Surrogate-model predictions

| Formula | Theory | W_sep [J/m²] |
|---|---|---|
| BaTiO3 (100) [Amm2]/TlBr (110) [Pm-3m] interface | ML-predicted r2SCAN+rVV10 | 0.6 |